Rough figures, taken from calculations and perturbed at random

crystal	system	functional	remark	result
ZB GaAs	Te on As's site next to a vacancy of Ga	approximate HSE06	v_Ga can rearrange into a lower defect	reaction energy gain for Te_As(+1) + v_Ga(-3) → Te_As–v_Ga(-2) 1.98 eV
α-Al2O3	H interstitial in the first coordination shell of Cl at a site normally held by O	approximate HSE06	-	neutral-state association energy 4.2 eV